LaPdGa (space group F-43m, No. 216) by ML-r²SCAN -> Im ε_inter at ħω = 1.5 eV 20.7
Rh5GaSi4 (space group P4/mmm, No. 123) by ML-r²SCAN -> Im ε_inter at ħω = 1.5 eV 15.5
BaCuTl2 (space group P4/nmm, No. 129) by ML-r2SCAN+rVV10 -> Im ε_inter at ħω = 1.5 eV 18.6
Hf4YAu5 (space group P4/mmm, No. 123) by ML-r²SCAN -> Im ε_inter at ħω = 1.5 eV 12.7
Mo3Sn (space group Pm-3n, No. 223) by ML-r²SCAN -> Im ε_inter at ħω = 1.5 eV 30.1
LaIr4Ge (space group Cmmm, No. 65) by ML-r²SCAN -> Im ε_inter at ħω = 1.5 eV 34.9
CaZr6Pa3Ni3Au2 (space group Amm2, No. 38) by ML-r²SCAN -> Im ε_inter at ħω = 1.5 eV 33.3
Sc6AsN2S3 (space group C2/m, No. 12) by ML-r²SCAN -> Im ε_inter at ħω = 1.5 eV 6.20
Zr2PdCu3Al2 (space group P-4m2, No. 115) by ML-r²SCAN -> Im ε_inter at ħω = 1.5 eV 22.8
PtAl12 (space group I4/mmm, No. 139) by ML-r²SCAN -> Im ε_inter at ħω = 1.5 eV 50.2
TaNi2C2 (space group I4/mmm, No. 139) by ML-r²SCAN -> Im ε_inter at ħω = 1.5 eV 23.0
Ba2Pt4GaSi3 (space group Amm2) by ML-r²SCAN -> Im ε_inter at ħω = 1.5 eV 19.1
Sc5Ni4Cu (space group Fmmm, No. 69) by ML-r²SCAN -> Im ε_inter at ħω = 1.5 eV 6.8
Ba7CaNi6Ag2 (space group Amm2, No. 38) by ML-r²SCAN -> Im ε_inter at ħω = 1.5 eV 17.6
Cr8P3Te4Se (space group R-3m, No. 166) by ML-r²SCAN -> Im ε_inter at ħω = 1.5 eV 13.0
VCu7Rh24 (space group Pna2_1, No. 33) by ML-r²SCAN -> Im ε_inter at ħω = 1.5 eV 49.9
BaPd4Ni8 (space group I4/mmm, No. 139) by ML-r²SCAN -> Im ε_inter at ħω = 1.5 eV 26.4
Hf6GaP2 (space group P-62m, No. 189) by ML-r²SCAN -> Im ε_inter at ħω = 1.5 eV 33.4
SrScSeAl (space group Pmmm, No. 47) by ML-r²SCAN -> Im ε_inter at ħω = 1.5 eV 13.1
Y2Pd3Ga4In (space group P-4m2, No. 115) by ML-r²SCAN -> Im ε_inter at ħω = 1.5 eV 17.1
Pd5Ga (space group Cmmm, No. 65) by ML-r²SCAN -> Im ε_inter at ħω = 1.5 eV 29.9
HfZr2IrAu2Bi3 (space group Amm2, No. 38) by ML-r²SCAN -> Im ε_inter at ħω = 1.5 eV 25.7
Ca8Mg2CuSb4 (space group Ima2, No. 46) by ML-r²SCAN -> Im ε_inter at ħω = 1.5 eV 8.6
MgAu4Al2 (space group I4/mmm, No. 139) by ML-r²SCAN -> Im ε_inter at ħω = 1.5 eV 29.3
LaNb14Rh (space group P4/mmm) by ML-r²SCAN -> Im ε_inter at ħω = 1.5 eV 34.2
ZrNiPd2 (space group P4/mmm, No. 123) by ML-r²SCAN -> Im ε_inter at ħω = 1.5 eV 31.1
Zr3Pd2IrGa3 (space group P-62m, No. 189) by ML-r²SCAN -> Im ε_inter at ħω = 1.5 eV 19.6
ZrPd3Ru2Rh14 (space group I4, No. 79) by ML-r²SCAN -> Im ε_inter at ħω = 1.5 eV 51.8
Mg2Rh (space group I4/mcm, No. 140) by ML-r²SCAN -> Im ε_inter at ħω = 1.5 eV 11.5
SrMgFe4 (space group F-43m, No. 216) by ML-r²SCAN -> Im ε_inter at ħω = 1.5 eV 21.9
Sc5AgS4 (space group I4/m) by ML-r²SCAN -> Im ε_inter at ħω = 1.5 eV 20.2
SrZn2CuGe (space group Imm2, No. 44) by ML-r²SCAN -> Im ε_inter at ħω = 1.5 eV 15.0